Estimates for ideal, clean interfaces

## orthorhombic IrSi(010)/t-ZrO₂(101) junction
ML-predicted r2SCAN+rVV10 results
remark: this method failed a lab check: work of separation
work of separation per unit area: 1.93 J/m2

## orthorhombic Zn₂SnO₄(100) [spinel (110)]/hexagonal CrSi₂(101̄0) junction
ML-predicted r2SCAN+rVV10 results
work of separation per unit area: 2.58 J/m2

## Immm K2PtS2(011) on P-3m1 Ac2O3(01-11)
ML-predicted r2SCAN+rVV10 results
work of separation per unit area: 0.65 J/m2

## Ag(111) on a scheelite-type CaMoO₄(001) substrate
ML-predicted r2SCAN+rVV10 results
remark: this method failed a lab check: a work of adhesion's change between two substrates
interface separation energy: 0.5 J/m2

## cubic V₃Ge(100)/rhombohedral AlF₃(101̄4) junction
ML-predicted r2SCAN+rVV10 results
remark: this method failed a lab check: work of separation
work of separation per unit area: 0.97 J/m2

## tetragonal Sn(100)/CaCu5-type YCo₅(0001) junction
ML-predicted r2SCAN+rVV10 results
work of separation per unit area: 2.92 J/m2

## orthorhombic Cr₃C₂(001)/cubic MgRh₂O₄(100) junction
ML-predicted r2SCAN+rVV10 results
remark: this method failed a lab check: work of separation
work of separation per unit area: 4.05 J/m2

## Pm-3m Pd3Sn(110) on Pm-3m YB6(110)
ML-predicted r2SCAN+rVV10 results
work of separation per unit area: 3.82 J/m2

## cubic MgPd(110)/cubic MgAg(100) junction
ML-predicted r2SCAN+rVV10 results
work of separation per unit area: 2.04 J/m2

## Fm-3m PaN(100) on Pbcn W2C(111)
ML-predicted r2SCAN+rVV10 results
work of separation per unit area: 3.5 J/m2

## orthorhombic GdAlO₃(100)/monoclinic HfSe₃(101̄) junction
ML-predicted r2SCAN+rVV10 results
work of separation per unit area: 0.87 J/m2

## CaCu5-type YCo₅(0001)/MAX-phase V₂GaC(0001) junction
ML-predicted r2SCAN+rVV10 results
work of separation per unit area: 5.26 J/m2